# Learned estimates of DFT results for known or invented materials (not first-principles results)

* Ba7EuAl4H2Cl6O12 in C2: ML-r2SCAN hole mass 48 m_e
* Na2MnP2O7 in P-1: ML-r2SCAN+U+rVV10 mean hole mass 14.6 mₑ
* Cs3Rh2H9 in No. 194: ML-r2SCAN hole mass 24.2 m_e
* SnV2O7 in No. 176: an ML model of a calculation of effective masses (r2SCAN on HSE06's structure, without spin-orbit coupling) mean hole mass 6.7 mₑ
* Cs2LiCa6VIn4S12 in No. 70: ML-r2SCAN+rVV10 hole mass 2.48 m_e
* Th2Nb6O19 in P63/mcm: ML-r2SCAN hole mass 3.8 m_e
* Cs5Mo4AsO16 in P-1: ML-r2SCAN hole mass 31.1 m_e
* K2CeI2Cl4 in No. 12: ML-r2SCAN+rVV10 hole mass 2.74 m_e